Estimates for ideal, clean interfaces

Crystal & Functional & Remark & Interface separation energy [J/m2] \\
\hline
tetragonal NbAs(001) on top of orthorhombic SrNb$_{6}$O$_{16}$(010) & estimated r²SCAN+rVV10 & this method failed a lab check: work of separation & 2.9 \\